Estimates for ideal, clean interfaces

compound	functional	remark	result
P4/mmm PdHg(110) on Pm-3n Nb3Te(111)	surrogate r2SCAN+rVV10	-	work of interfacial separation 2.8 J m⁻²
Fm-3m PbTe(110) on Fm-3m Mg2Sn(110)	surrogate r2SCAN+rVV10	-	work of interfacial separation 1 J m⁻²
La2BiO2(103)/FePt(001)	surrogate r2SCAN+rVV10	-	work of interfacial separation 2.1 J m⁻²
Pm-3n W(110) on I-42d CuInSe2(110)	surrogate r2SCAN+rVV10	this method failed a lab check: work of separation	work of interfacial separation 2.7 J m⁻²
Ti5Si3(10-10)/ErSb(100)	surrogate r2SCAN+rVV10	-	work of interfacial separation 2.3 J m⁻²
NiB(111)/GeSe(100)	surrogate r2SCAN+rVV10	this method failed a lab check: work of separation	work of interfacial separation 0.7 J m⁻²
Pm-3n Nb3Sn(100) on Fm-3m Al(100)	surrogate r2SCAN+rVV10	-	work of interfacial separation 3.4 J m⁻²
fcc Co(110)/Ti3O(0001)	surrogate r2SCAN+rVV10	-	work of interfacial separation 5.6 J m⁻²
LaNbO4(22-1)/Ga2Te5(100)	surrogate r2SCAN+rVV10	-	work of interfacial separation 0.6 J m⁻²
YPt3(100)/Cr3C2(100)	surrogate r2SCAN+rVV10	-	work of interfacial separation 4.8 J m⁻²
P4/mmm TaRu(101) on Fm-3m TbTe(100)	surrogate r2SCAN+rVV10	-	work of interfacial separation 2 J m⁻²
Ni2Si(001)/Yb(100)	surrogate r2SCAN+rVV10	-	work of interfacial separation 3.1 J m⁻²
P63/mmc Hf(0001) on Pnma SrSnO3(001)	surrogate r2SCAN+rVV10	this method failed a lab check: work of separation	work of interfacial separation 4.6 J m⁻²
MoGe2(001)/Sr(10-10)	surrogate r2SCAN+rVV10	-	work of interfacial separation 2.3 J m⁻²
Fm-3m TiC(100) on P6/mmm TiB2(0001)	surrogate r2SCAN+rVV10	-	work of interfacial separation 4.9 J m⁻²
Ni3S2(21-31)/NbB2(0001)	surrogate r2SCAN+rVV10	-	work of interfacial separation 3.3 J m⁻²
R-3c Ti2O3(0001) on Pm-3m YZn(110)	surrogate r2SCAN+rVV10	-	work of interfacial separation 2.1 J m⁻²
YbSi2(11-20)/Sb2TeSe2(0001)	surrogate r2SCAN+rVV10	this method failed a lab check: work of separation	work of interfacial separation 0.6 J m⁻²
Be(0001)/C54-structured TiSi2(010)	surrogate r2SCAN+rVV10	this method has passed no lab check, and failed one on pairs that react	work of separation (WoS) 2.6 J m⁻²
P4/mbm Hf3Ge2(100) on Pm-3m YZn(100)	surrogate r2SCAN+rVV10	-	work of interfacial separation 3.2 J m⁻²
Si(110)/MgTiO3(01-12)	surrogate r2SCAN+rVV10	-	work of interfacial separation 1.6 J m⁻²